* Nb16InGe4C8Se8 [R3m, no. 160]: ML-DFT-r2SCAN estimated electronic band gap 0.00 eV
* melt-quenched amorphous Y27.8Ti14.3O33N24.9: ML-DFT-r2SCAN (remark: a learned potential made the glass) εs 23.2
* (010)-oriented Rb2Te2 surface [Pbam, no. 55]: ML-DFT-r2SCAN VBM depth below vacuum 2.92 eV
* F-43m ZnS(110) on I4/mmm Ca4As2O(001): ML-r2SCAN+rVV10 with HSE06 band edges valence band offset ΔEv (positive if lower in Ca4As2O) -1.42 eV
* Lu3InC [Pm-3m]: ML-r2SCAN+rVV10 estimated electronic band gap 0.00 eV
* Sr2Au2Al [Fdd2, no. 43], neutral V(Sr), Sr-rich limit: ML-DFT-r2SCAN formation enthalpy 1.89 eV
* amorphous Si47P35Ti18 oxide: ML-r2SCAN+rVV10 (remark: a learned potential made the glass) E 62 GPa
* KRb3Be16Sb4O28 [Cm, no. 8]: ML-DFT-r2SCAN estimated electronic band gap 4.02 eV
* (001)-oriented ZrNbSe2 surface [P4/nmm, no. 129]: ML-DFT-r2SCAN electron work function 4.20 eV
* AgAuTeS3 [P2_1/c, no. 14]: ML-DFT-r2SCAN clamped-ion permittivity ε∞ computed with the r2SCAN functional 9.3
* AgAlS2(103)/6H SiC(0001)B heterojunction: ML-r2SCAN+rVV10 with HSE06 band edges valence band offset ΔEv (positive if lower in SiC) 0.04 eV
* (11-23)-oriented Cr2Co3Ge surface [P6_3/mmc, no. 194]: ML-DFT-r2SCAN specific surface energy 2.09 J m-2